Estimated by a model fitted to DFT

Formula  Space group  Case  Functional  Remark  Result
β-Ga₂O₃  -  interstitial oxygen complexed with yttrium incorporated on the gallium sublattice  surrogate HSE  shallow levels aren't counted  transition level ε(+1/0) measured from the VBM 1.41 eV
AlN  -  manganese in an interstitial position complexed with titanium incorporated on the aluminum sublattice  ML-HSE  shallow levels aren't counted  transition level ε(+2/+1) measured from the VBM 2.4 eV
sinoite (Si₂N₂O)  -  iron incorporated on the silicon sublattice complexed with calcium incorporated on the silicon sublattice  ML-HSE  shallow levels aren't counted  transition level ε(+1/0) measured from the VBM 0.59 eV
4H-SiC  -  sulfur incorporated on the carbon sublattice complexed with oxygen incorporated on the silicon sublattice  ML-estimated HSE  shallow levels aren't counted  transition level ε(0/-1) measured from the VBM 2.76 eV
tetragonal SrTiO₃  -  zinc incorporated on the strontium sublattice complexed with lutetium incorporated on the strontium sublattice  ML-estimated HSE  shallow levels aren't counted  transition level ε(+1/-1) measured from the VBM 3.3 eV
corundum (Al₂O₃)  -  indium incorporated on the aluminum sublattice complexed with carbon incorporated on the oxygen sublattice  ML-estimated HSE  shallow levels aren't counted  transition level ε(+6/+4) measured from the VBM 0.92 eV
hafnon (HfSiO₄)  -  yttrium incorporated on the hafnium sublattice complexed with beryllium incorporated on the hafnium sublattice  ML-HSE  shallow levels aren't counted  transition level ε(-1/-2) measured from the VBM 1.71 eV
ceria (CeO2)  Fm-3m  C on Ce's site next to interstitial H  ML-predicted HSE  shallow levels aren't counted  transition level ε(-1/-3) measured from the VBM 3.16 eV
CuAu-I ordered InGaAs2  P-4m2  Mg on In's site next to Na on In's site, an ordered alloy  surrogate HSE  shallow levels aren't counted  transition level ε(-1/-2) measured from the VBM 0.29 eV
zinc-blende SiGe  -  fluorine in an interstitial position complexed with sulfur incorporated on the germanium sublattice, long-range-ordered alloy  surrogate HSE  shallow levels aren't counted  transition level ε(+1/-1) measured from the VBM 1.01 eV
polar orthorhombic HfO₂  Pca2₁  copper in an interstitial position complexed with strontium incorporated on the hafnium sublattice  ML-HSE  shallow levels aren't counted  transition level ε(+2/+1) measured from the VBM 0.67 eV
wurtzite GaN  P63mc  Mo on Ga's site next to S on N's site  ML-HSE  shallow levels aren't counted  transition level ε(+3/+2) measured from the VBM 0.74 eV
HfZrO₄  Pc  strontium incorporated on the hafnium sublattice complexed with sulfur incorporated on the oxygen sublattice, long-range-ordered alloy  ML-estimated HSE  shallow levels aren't counted  transition level ε(+2/0) measured from the VBM 1.99 eV
rhombohedral LaAlO3  R-3c  F on O's site next to Ge on La's site  ML-HSE  shallow levels aren't counted  transition level ε(+2/0) measured from the VBM 3.41 eV
zircon-type ZrSiO₄  -  scandium incorporated on the silicon sublattice complexed with gallium incorporated on the silicon sublattice  surrogate HSE  shallow levels aren't counted  transition level ε(+2/+1) measured from the VBM 0.02 eV
InGaZnO₄  P2/m  tin incorporated on the gallium sublattice complexed with niobium incorporated on the zinc sublattice, long-range-ordered alloy  estimated HSE  shallow levels aren't counted  transition level ε(+3/+2) measured from the VBM 2.28 eV
m-ZrO₂  -  scandium incorporated on the zirconium sublattice complexed with sulfur incorporated on the oxygen sublattice  ML-predicted HSE  shallow levels aren't counted  transition level ε(+1/-1) measured from the VBM 2.25 eV
Si  -  sodium in an interstitial position complexed with chromium in an interstitial position  ML-estimated HSE  shallow levels aren't counted  transition level ε(+2/+1) measured from the VBM 0.66 eV
ZnO  -  nitrogen incorporated on the oxygen sublattice complexed with barium incorporated on the zinc sublattice  ML-estimated HSE  shallow levels aren't counted  transition level ε(+3/0) measured from the VBM 0.65 eV
diamond-cubic Ge  Fd-3m  Sb on Ge's site next to interstitial Li  surrogate HSE  shallow levels aren't counted  transition level ε(+2/0) measured from the VBM 0.64 eV
Cu₂O  Pn3̄m  vacancy on the oxygen sublattice complexed with zirconium incorporated on the copper sublattice  ML-predicted HSE  shallow levels aren't counted  transition level ε(+1/0) measured from the VBM 1.45 eV
beta-Si₃N₄  P6₃/m  sodium incorporated on the silicon sublattice complexed with boron incorporated on the silicon sublattice  estimated HSE  shallow levels aren't counted  transition level ε(0/-1) measured from the VBM 1.12 eV
GaAs  -  vacancy on the gallium sublattice complexed with an arsenic-on-gallium antisite  ML-predicted HSE  shallow levels aren't counted  transition level ε(+1/0) measured from the VBM 0.09 eV
molybdenite (MoS₂)  P6₃/mmc  tantalum incorporated on the molybdenum sublattice complexed with hafnium incorporated on the molybdenum sublattice  estimated HSE  shallow levels aren't counted  transition level ε(-1/-2) measured from the VBM 0.58 eV